# Approximate values from a learned model for possibly hypothetical materials (not calculations)

According to ML-DFT (r2SCAN), monoclinic InScLa4 (P21/m) has an abs. cross section per particle volume (small sphere in water, 700–1350 nm) of 3.89 μm²/μm³.
According to ML-DFT (r2SCAN), tetragonal Sr3Cu5Ni16As6Au3 (P4/nmm) has an abs. cross section per particle volume (small sphere in water, 700–1350 nm) of 5.70 μm²/μm³.